Surrogate-model predictions

| Crystal | Theory | Remark | Ideal work of separation [J m⁻²] |
|---|---|---|---|
| Co2FeAl(110) on top of CaCN2(11-20) | ML-estimated r²SCAN+rVV10 | this method failed a lab check: work of separation | 0.8 |
| TiAl(110) on top of MoSi2(101) | ML-estimated r²SCAN+rVV10 | - | 3.3 |